Estimated by a model fitted to DFT

[surrogate HSE06] m-HfO2, S_O-Na_i complex (remark: shallow levels aren't counted): distance of the +5/+3 level below the conduction band = 4.4 eV